# Predictions of a model fitted to DFT for real and hypothetical materials (not first-principles results)

[ML-r²SCAN+rVV10] barium calcium manganese oxide (Ba20Ca3Mn9O4) (space group No. 156), (01-12) surface plane: work function = 2.40 eV